We used a machine-learned model to estimate what the named method would give for every value below; these are not calculations or measurements. Some random noise has been added.

The ML-estimated HSE06 prediction for the pair binding energy for neutral pair from neutral constituents (positive means attraction) of the palladium-arsenic pair (PdAl–AsO) in corundum (aluminum(III) oxide) is about 2.3 eV.
Property: binding energy (positive if they attract) (between neutral defects); system: the complex formed by an As substitutional on Zn and a H interstitial defect in zinc(II) oxide (ZnO); ML-estimated HSE06 value: 1.9 eV.
Q: What is the ML-estimated HSE06 pairing energy for neutral pair from neutral constituents (> 0 is attractive) for the V_La-W_La associate in rhombohedral perovskite LaAlO3? A: 2.11 eV.
With exchange and correlation described by ML-estimated HSE06, the binding energy of the complex (energy cost of separating the pair) for neutral pair from neutral constituents for a complex of a substitutional La impurity at the Al site and a missing Al atom in AlN is 0.7 eV.
We report the ML-estimated HSE06 binding energy (cost of moving the two defects far apart, all species neutral) for single-layer WSe2 with N at a site normally held by Se sitting right next to an extra Ag atom on the monolayer as 2.5 eV.
ML-estimated HSE06 | a pair made of oxygen-site phosphorus and gallium-site bismuth in beta-gallia | E_bind for neutral pair from neutral constituents (energy cost of separating the pair) | 2.63 eV
Estimated pairing energy for neutral defects (> 0 is attractive) for a cobalt–cadmium defect pair (Co_B–Cd_B) in zinc-blende BN (ML-estimated HSE06): 1.2 eV.
For a nearest-neighbor Mn$_{Zr}$–V$_{Si}$ pair in zirconium orthosilicate (I4$_{1}$/amd), we find the ML-estimated HSE06 binding energy (positive if they attract) (between neutral defects) to be 3.5 eV.
